Surrogate-model predictions

Crystal & System & Method & Result \\
\hline
quartz-type GeO2 & nearest-neighbor pair of a vacancy on the O site and S in place of one O atom & ML-estimated HSE06 & binding energy of the pair in charge state +2 0.72 eV \\
3C-SiC & Mn_i interstitial beside tungsten replacing a silicon atom & estimated HSE06 & charge-neutral pair binding energy 1.11 eV \\
hafnon, HfSiO4 & Be_Si-Fe_Hf complex & ML-HSE06 & energy gain upon Be_Si(-2) + Fe_Hf(-1) → Be_Si–Fe_Hf(-3) -0.54 eV \\
hexagonal La2O3 & N at a site normally held by O and a single Si atom replacing O side by side & ML-HSE06 & charge-conserving binding energy for N_O(-1) + Si_O(-2) → N_O–Si_O(-3) -0.08 eV \\
bixbyite In2O3 & vacant In site in the first coordination shell of a single P atom replacing O & estimated HSE06 & binding energy (positive if they attract) (P_O(+4) + v_In(0) → P_O–v_In(+4)) 7.05 eV \\
monoclinic ZrO2 & B substituting for Zr directly beside Cl occupying one O site & ML-HSE06 & binding energy (Fermi level at mid-gap) 2.13 eV \\
alpha-GaN & Cl_N-Sc_Ga pair & surrogate HSE06 & binding energy of the complex formed via Cl_N(0) + Sc_Ga(0) → Cl_N–Sc_Ga(0) 0.26 eV \\
diamond cubic Si & nearest-neighbor pair of a Li interstitial and S in place of one Si atom & estimated HSE06 & pair binding energy (S_Si(0) + Li_i(+1) + e⁻ → S_Si–Li_i(0)) 0.78 eV \\